Approximate values: calculated results with some random noise added.

The value we adopt for the approximate r2SCAN with hybrid band edges CBO (La₀.₈Ta₀.₂O₁.₇ relative to GaN) of an a-La₀.₈Ta₀.₂O₁.₇/GaN stack (remark: a learned potential made the glass; this method failed a lab check: barrier for electrons) is about 1.7 eV.
In the approximate r2SCAN+rVV10 with HSE06 band edges description of R-3c LaAlO3(01-12) on P-3m1 Rb2PtC2(10-10), the valence band offset (LaAlO₃ relative to Rb₂PtC₂) is -2.07 eV.
The approximate HSE06 hybrid DFT 3D migration barrier for Hfᵢ diffusion in zinc blende indium(III) phosphide (F4̄3m, no. 216, 2+ charge state) is 1.88 eV.
Turning to the interface of InGaAs (62.5% In) with Al₀.₅₆₂₅Ga₀.₄₃₇₅As₀.₅₆₂₅Sb₀.₄₃₇₅ (substrate: InP(001)), the approximate HSE06 + SOC conduction band offset (Al₀.₅₆₂₅Ga₀.₄₃₇₅As₀.₅₆₂₅Sb₀.₄₃₇₅ relative to In₀.₆₂₅Ga₀.₃₇₅As) amounts to 1.0 eV.
If you need the migration barrier ΔEm in all three dimensions (upper limit) for Be migration by the interstitial mechanism in Si2N2O (Cmc21, orthorhombic, charge +2), approximate r2SCAN meta-GGA gives about 3.71 eV.
In the case of the N_O–v_In center in monoclinic IGZO (P2/m, no. 10, compositionally ordered alloy) (remark: the host may rearrange around v_In(0)), the binding energy Eb (> 0 is attractive) for neutral defects from approximate HSE06 hybrid DFT is about 3.3 eV.
For a system consisting of the interface of CdSeTe (81.25% Te) with Cd₀.₈₇₅Mg₀.₁₂₅Se₀.₁₈₇₅Te₀.₈₁₂₅ (substrate: CdTe(001)), the approximate HSE06 + SOC conduction band offset (Cd₀.₈₇₅Mg₀.₁₂₅Se₀.₁₈₇₅Te₀.₈₁₂₅ relative to CdSe₀.₁₈₇₅Te₀.₈₁₂₅) is about 0.1 eV.
With approximate r2SCAN meta-GGA, the 3D migration barrier for Inᵢ diffusion in fluorite-type calcium fluoride (Fm3̄m, no. 225, 3+ charge state) (remark: r2SCAN's barrier changed by -0.52 eV from the smaller supercell to the larger, so it may not be converged in the cell's size; In r2SCAN a form with the displaced host atom further from the guest, or the host further rearranged, lies up to 0.4 eV below the lowest compact form; The lowest form's or the saddle's largest moves, in the smaller cell and then in HSE06, add up to over 0.8 Å, so HSE06's value is less sure) is 2.0 eV.
